ML-r²SCAN+U predicts that monoclinic Ba1 F5 Mn1 [C2/c] has an average speed of sound of 2.32 km/s.
ML-r2SCAN meta-GGA gives TiMn3FeRh6W3 [P-3m1] an average speed of sound of 3.12 km/s.
ML-r2SCAN meta-GGA gives tetragonal Ca2 Fe8 Ni1 [P4/mmm] an average speed of sound of 2.97 km/s.
ML-r²SCAN+U predicts that tetragonal In2 O6 Sr3 [I4/mmm] has an average speed of sound of 2.95 km/s.
ML-r2SCAN meta-GGA gives trigonal Ba1 O6 Pd1 W1 [P312] an average speed of sound of 2.67 km/s.
ML-r²SCAN+U predicts that orthorhombic In2 O8 Pb1 W1 [Cmmm] has an average speed of sound of 3.31 km/s.
ML-r2SCAN meta-GGA predicts that tetragonal As4 O12 Sn1 [I4/mmm] has an average speed of sound of 4.34 km/s.
ML-r²SCAN+U predicts that monoclinic Ba1 Mn1 O14 Pb3 V5 [Cm] has an average speed of sound of 2.56 km/s.
ML-r2SCAN meta-GGA predicts that rhombohedral Cl18 K2 Pb1 Ta6 [R-3] has an average speed of sound of 1.70 km/s.
ML-r2SCAN meta-GGA predicts that Y5Ga3P5IrPd9 [Pmm2] has an average speed of sound of 2.84 km/s.
ML-r2SCAN meta-GGA gives orthorhombic Mn2 Pt4 Sc1 Y1 [Ima2] an average speed of sound of 2.27 km/s.
ML-r2SCAN meta-GGA predicts that monoclinic Cu2 O3 Pd4 [C2/m] has an average speed of sound of 1.98 km/s.
ML-r2SCAN meta-GGA gives orthorhombic Ba2 Ga1 In1 O5 [Cmc2_1] an average speed of sound of 2.68 km/s.
ML-r2SCAN meta-GGA gives rhombohedral Rh8 Sc3 Sr1 [R3m] an average speed of sound of 3.04 km/s.
ML-r²SCAN+U predicts that tetragonal Ag3 Cr1 F12 In2 [I4/mmm] has an average speed of sound of 2.27 km/s.
ML-r2SCAN meta-GGA predicts that Y2Cu4InB3 [P-4m2] has an average speed of sound of 3.48 km/s.
ML-r²SCAN+rVV10 predicts that monoclinic C10H16MnO9Se [P2_1] has an average speed of sound of 2.37 km/s.
ML-r2SCAN meta-GGA gives orthorhombic Al7 Er1 Fe5 [Imm2] an average speed of sound of 4.32 km/s.
ML-r2SCAN meta-GGA predicts that TiGaSi [Cmcm] has an average speed of sound of 4.57 km/s.
ML-r2SCAN meta-GGA gives Sr3Zn2Sn4 [C2/m] an average speed of sound of 2.54 km/s.
ML-r²SCAN+rVV10 predicts that rhombohedral Ga6 Sb1 Sr2 Te7 [R-3m] has an average speed of sound of 2.18 km/s.
ML-r2SCAN meta-GGA gives monoclinic Co3 Ir1 Zr4 [Pm] an average speed of sound of 2.48 km/s.
ML-r2SCAN meta-GGA predicts that MnGaAlO4 [Imma] has an average speed of sound of 4.73 km/s.
ML-r2SCAN meta-GGA gives hexagonal Bi1 In1 O2 [P6_3/mmc] an average speed of sound of 2.44 km/s.
ML-r2SCAN meta-GGA gives tetragonal O4 Pd1 Y2 [I4/mmm] an average speed of sound of 3.45 km/s.
ML-r2SCAN meta-GGA gives orthorhombic Si4 Y3 Zn1 [Immm] an average speed of sound of 4.18 km/s.
ML-r²SCAN+rVV10 predicts that tetragonal B1 Se2 Tl1 [I4/mcm] has an average speed of sound of 1.65 km/s.
ML-r2SCAN meta-GGA gives orthorhombic Pt1 Zn3 Zr3 [Imm2] an average speed of sound of 2.77 km/s.
ML-r2SCAN meta-GGA gives monoclinic Co1 Ge2 S7 Zn4 [C2] an average speed of sound of 3.10 km/s.
ML-r2SCAN meta-GGA gives tetragonal Lu2 O12 W3 [P-42_1m] an average speed of sound of 2.58 km/s.
ML-r²SCAN+U predicts that monoclinic Bi1 Ca2 Ir1 O7 [Cm] has an average speed of sound of 2.96 km/s.
ML-r²SCAN+rVV10 gives orthorhombic Au2 Cs1 F20 Zr2 [P2_12_12_1] an average speed of sound of 1.46 km/s.